| Crystal | Symmetry | Case | Functional | Remark | Result |
|---|---|---|---|---|---|
| a-La0.06Te0.84S0.1 | - | - | ML-r2SCAN+rVV10 | a learned potential made the glass | density ρ 5.53 g cm⁻³ |
| CaTa/ZrO2 stack, interfacial oxygen 4.5 nm⁻² | - | - | ML-r²SCAN | a learned potential made the glass | unrelaxed work of separation 3.47 J m-2 |
| Ca3Y2Er5Ir10 | No. 36 | - | ML-r2SCAN, quasi-harmonic to first order | - | average linear CTE at room temperature (r2SCAN) 8.6 ×10⁻⁶ K⁻¹ |
| monoclinic YNbO4 (010)/hexagonal MoSe2 (0001), lattice match 2 | - | - | ML-r2SCAN+rVV10 | this method failed a lab check | work of separation (WoS) 0.35 J m-2 |
| Mo | Im-3m | dilute Si solute | ML-r²SCAN | - | enthalpy of solution from the pure element -0.54 eV |
| Na2CuAs | No. 63 | (100) facet | ML-r2SCAN+rVV10 | - | γ_surf 0.49 J m-2 |
| In0.125Al0.875N/In0.0625Al0.9375N on GaN(0001) | - | - | ML-HSE06+SOC | this method failed a lab check | electron barrier from In0.125Al0.875N into In0.0625Al0.9375N 0.37 eV |
| amorphous Ni64Ge27Zr9 oxide | - | - | ML-r²SCAN | a learned potential made the glass | ε(0) 11.9 |
| CsLiAl4Sb2Te4 | No. 119 | neutral Sb vacancy, Sb-rich conditions | ML-r2SCAN+rVV10 | - | ΔE_f 3.53 eV |
| SrCoGe | P4/nmm | - | ML-HSE | - | estimated band gap E_g 0.00 eV |
| Mn3Cu3TePt | P4/mmm | - | ML-OFR2 | - | estimated band gap E_g 0.00 eV |
| amorphous Ge74Mo26 oxynitride with 29% N | - | - | ML-r2SCAN with HSE06's shift | a learned potential made the glass; this method failed a lab check | estimated E_Tauc 3.35 eV |